Estimated by a model fitted to DFT

ML-estimated HSE06 predicts that a complex of Ge on the In site and an In vacancy defect (Ge_In–Vac_In) in ZB indium phosphide (remark: shallow levels aren't counted) has a transition level below conduction band (+1/0) of 1.15 eV.
estimated HSE06 predicts that a complex of C on the O site and an O interstitial (C_O–O_i) in hexagonal lanthanum oxide (P-3m1) (remark: shallow levels aren't counted) has a transition level below conduction band (+2/0) of 1.93 eV.
surrogate HSE06 gives a complex of W on the Sn site and Y on the Sn site (W_Sn–Y_Sn) in α-tin monoxide (P4/nmm) (remark: shallow levels aren't counted) a transition level below conduction band (+2/+1) of 0.35 eV.
ML-predicted HSE06 predicts that Cd on Hf's site next to interstitial vanadium (V, which isn't a vacancy) in monoclinic HfO2 (P21/c) (remark: shallow levels aren't counted) has a transition level below conduction band (+3/+2) of 5.39 eV.
estimated HSE06 gives interstitial Fe next to interstitial Fe in 4H-SiC (P63mc) (remark: shallow levels aren't counted) a transition level below conduction band (+2/+1) of 1.56 eV.
ML-predicted HSE06 gives a complex of N on the O site and a C interstitial defect (N_O–C_i) in α-alumina (R-3c) (remark: shallow levels aren't counted) a transition level below conduction band (-1/-3) of 1.92 eV.
estimated HSE06 predicts that a complex of Mg on the Mo site and Si on the Mo site (Mg_Mo–Si_Mo) in 2H-molybdenum disulfide (P6_3/mmc) (remark: shallow levels aren't counted) has a transition level below conduction band (-2/-3) of 0.22 eV.
estimated HSE06 gives a complex of Ti on the Mg site and Ti on the Mg site (Ti_Mg–Ti_Mg) in cubic magnesium oxide (MgO) (Fm-3m) (remark: shallow levels aren't counted) a transition level below conduction band (+3/+2) of 3.98 eV.
ML-predicted HSE06 predicts that a complex of a Cr interstitial defect and a F interstitial defect (Cr_i–F_i) in diamond-cubic germanium (Fd-3m) (remark: shallow levels aren't counted) has a transition level below conduction band (+1/0) of 0.36 eV.
surrogate HSE06 gives Nb on C's site next to interstitial C in C (Fd-3m) (remark: shallow levels aren't counted) a transition level below conduction band (+2/+1) of 5.07 eV.
ML-HSE06 gives N on Ge's site next to Sb on Ge's site in zinc-blende SiGe (F-43m) (an ordered alloy) (remark: shallow levels aren't counted) a transition level below conduction band (+2/+1) of 1.05 eV.
ML-estimated HSE06 gives Re on Zn's site next to a vacancy of O in wurtzite ZnO (P63mc) (remark: shallow levels aren't counted) a transition level below conduction band (+5/+4) of 2.17 eV.